| compound | symmetry | system | theory | valence band maximum below the vacuum level [eV] |
|---|---|---|---|---|
| orthorhombic Mg2ZnO3 (magnesium zinc oxide) | Imm2 | (010) facet, from the bulk band edges | ML-r2SCAN | 6.2 |